ML estimates for real and hypothetical materials (not first-principles results):

B2 Ba2 O10 Po1 Y2 (P21/c), (010)-oriented surface by ML-DFT-r2SCAN → ionization energy 4.9 eV
Cu1 Mg1 Te2 (I-42d), (102)-oriented surface by ML-DFT-r2SCAN → surface energy 0.4 J/m2
SiO2–K2O glass (80.2 mol% SiO2, 19.8 mol% K2O) by ML-r2SCAN+rVV10 (remark: a learned potential made the glass) → formation energy -2.8 eV/atom
Au17 C18 P1 Zr36 (P-6m2) by ML-DFT-r2SCAN → plasma frequency 2.3 eV